a-Si24.3Mg11Ta1.5O63.2 / ML-r2SCAN+rVV10 (remark: a learned potential made the glass) / energy of formation: -2.97 eV per atom
a-AgSnSeS (atomic ratio Ag:Sn:Se:S = 10:7:66:17) / ML-r2SCAN+rVV10 (remark: a learned potential made the glass) / energy of formation: 0.03 eV per atom
a-Mg39.5Zn10.5O50 / ML-r2SCAN+rVV10 (remark: a learned potential made the glass) / energy of formation: -2.53 eV per atom
a-Ga21.5Sn9.6Zn8.8O60.2 / ML-r2SCAN+rVV10 (remark: a learned potential made the glass) / energy of formation: -1.85 eV per atom
a-Zn26.2Ga9.6Sn7.9O56.3 / ML-r2SCAN+rVV10 (remark: a learned potential made the glass) / energy of formation: -1.71 eV per atom
FeSnP metallic glass (atomic ratio Fe:Sn:P = 80:8:12) / ML-r2SCAN meta-GGA (remark: a learned potential made the glass) / energy of formation: 0.02 eV per atom
Fe7NaCuC metallic glass / ML-r2SCAN meta-GGA (remark: a learned potential made the glass) / energy of formation: 0.25 eV per atom
a-SiAsSeS (atomic ratio Si:As:Se:S = 14:19:55:12) / ML-r2SCAN+rVV10 (remark: a learned potential made the glass) / energy of formation: -0.20 eV per atom
Zn7Ni3 metallic glass / ML-r2SCAN meta-GGA (remark: a learned potential made the glass) / energy of formation: -0.06 eV per atom
a-TiTaN (atomic ratio Ti:Ta:N = 12:6:82) / ML-r2SCAN meta-GGA (remark: a learned potential made the glass) / energy of formation: -0.73 eV per atom
FeScMoP metallic glass (atomic ratio Fe:Sc:Mo:P = 53:27:5:15) / ML-r2SCAN meta-GGA (remark: a learned potential made the glass) / energy of formation: -0.25 eV per atom
a-SiTeS (atomic ratio Si:Te:S = 6:36:58) / ML-r2SCAN+rVV10 (remark: a learned potential made the glass) / energy of formation: 0.01 eV per atom